Calculated results with some random noise added

| Compound | Symmetry | System | Functional | Result |
|---|---|---|---|---|
| beta-Si₃N₄ | - | Si antisite on the N site paired with O incorporated on the N sublattice | approximate HSE06 | (0/+2) transition level above the valence band 3.03 eV |
| wurtzite AlN | P6₃mc | Mg incorporated on the Al sublattice paired with B incorporated on the Al sublattice | approximate HSE06 | (−1/0) acceptor level above the valence band 1.43 eV |
| BN | F4̄3m | Si incorporated on the B sublattice paired with Si incorporated on the B sublattice | approximate HSE06 | (0/+1) donor level above the valence band 4.47 eV |
| zircon (ZrSiO₄) | - | O vacancy paired with La incorporated on the Zr sublattice | approximate HSE06 | (−2/−1) double acceptor level above the valence band 6.68 eV |